Estimates, from a fitted model

For each compound: ML-estimated average volume per atom [Å³]; ML-estimated modulus of rigidity [GPa]; ML-estimated bulk modulus K [GPa]; ML-estimated Debye temperature [K]; ML-estimated highest phonon frequency [cm⁻¹]
NiPbI6 (R-3) | 37.3 7.2 14 111 201
GeH5C2SBrN6 | 12.99 7.3 14 241 3470
CsCoSO4 | 16.93 19.1 33 279 1155
AlY3B | 23.5 43.8 69 336 450
Pr6Ta2Al7CdGe4 | 21.9 53 80 319 343
Co3Ge | 11.36 67 190 391 275
CrSbRhO6 (P42nm) | 10.54 97 220 553 799
RbGaAs2O7 | 14.26 35.2 62 376 1017
TmMnPd | 19.15 37.6 90 236 225
La5P3 | 27.8 34.4 68 250 252
K4.99Cs0.01Ce2NaS6O24 | 14.67 21.2 39 347 1203
DySnHg (P63/mmc) | 24.9 34.4 67 209 165
BCrF4 | 12.53 18.5 32 335 1050
LaBaBi5O10 | 17.15 31.2 61 249 639
KNdAs2H4O9 | 12.59 22.4 44 336 2084
ScMn2Ge2 | 15.87 60 100 386 303